Machine-learning estimates, not calculations

Calculations on the Al_Ga-As_Ga pair in InGaZnO4 [P2/m] (an ordered alloy) with ML-HSE06 (remark: shallow levels aren't counted) yield an energy of the +2/0 transition above the valence band top of 2.71 eV.
Calculations on Ga on Zr's site next to In on Zr's site in monoclinic ZrO2 with ML-HSE06 (remark: shallow levels aren't counted) yield a 0/-2 level relative to the VBM of 1.38 eV.